Estimates from a network trained on simulations for known or invented materials (not simulated directly):

We ran ML-r²SCAN on Sc3HfN4 in R-3m and found that its shear modulus is 179 GPa. When a Be5Au contact to AlGaAs2(001) is calculated with ML-r2SCAN with HSE06 band edges (remark: this method failed a lab check), the electron barrier is 0.94 eV. We ran ML-r2SCAN+rVV10 on the NaY2Te4(1 1 1) surface in C2 and found that its surface energy is 0.43 J/m². When a lithium vacancy in Li2CuAsSe4 in I-4 (at the chemical potential limit most favorable to the defect) is calculated with ML-r2SCAN+rVV10 with HSE06 band edges (remark: further charges may be stable), the formation energy with Fermi level in mid gap is 0.39 eV. We ran ML-r2SCAN+rVV10 on a neutral Ce vacancy in Na4Ce3MnS8 in R-3m (Ce-rich) and found that its defect formation energy is 5.55 eV. We ran ML-r2SCAN+rVV10 with HSE06 band edges on Ca-terminated orthorhombic perovskite-structured CaZrO3(010) with an Au(001) overlayer and found that its electron barrier is 2.83 eV. We ran ML-r2SCAN+rVV10 on the VN(100)–1L α-In2Se3 (tetrahedral In down) interface and found that its unrelaxed work of separation is 0.42 J/m². When a-Al2O3–Y2O3–La2O3–HfO2 (54.6 mol% Al2O3, 15.7 mol% Y2O3, 14.8 mol% La2O3, 14.8 mol% HfO2) is calculated with ML-r²SCAN (remark: a learned potential made the glass), the static dielectric constant is 13.9. We ran ML-HSE06 on a native sulfur interstitial in Cs2BaThS4 in P2/m (remark: further charges may be stable) and found that its transition level above valence band (+1/0) is 0.51 eV. We ran ML-r²SCAN on a neutral barium vacancy in Ba4Y2Ti2C in Fddd (barium-rich environment) and found that its defect formation energy is 1.19 eV. When the Sc2Ir5CaB2(3 1 1) surface in P4/mbm is calculated with ML-r²SCAN, the work function is 3.90 eV. We ran ML-r2SCAN+rVV10 with HSE06 band edges on the F-43m BeSe(110)/Pmn21 Cu2MgSiSe4(010) heterointerface and found that its valence offset (film less substrate) is -0.73 eV. When a ZrCr2 contact to α-Ga2O3(11-20) is calculated with ML-r2SCAN with HSE06 band edges (remark: this method failed a lab check), the electron barrier is 0.41 eV. We ran ML-r2SCAN with HSE06 band edges on the hydrogen interstitial in MgV2O6 in C2/m (at the chemical potential limit most favorable to the defect) (remark: further charges may be stable) and found that its formation energy with Fermi level in mid gap is -0.18 eV. We ran ML-r²SCAN on Na2Sr6InBAs4H6 in P-1 and found that its mean electron mass is 0.78 electron masses. When Rb3Ac3Sn3Te8S4 in P-4m2 is calculated with ML-r²SCAN, the electronic permittivity by r2SCAN is 6.15.